Machine-learning estimates, not calculations

ML-HSE06 run on beta-Ga2O3, Cr interstitial as a nearest neighbour of Be occupying one Ga site finished: binding energy (positive if they attract) (Be_Ga(-1) + Cr_i(+1) → Be_Ga–Cr_i(0)) = 1 eV
surrogate HSE06 run on zinc-blende InP (space group F-43m), nearest-neighbor pair of a Mg atom occupying an In site and Cu in place of one In atom finished: neutral-state association energy = 0.11 eV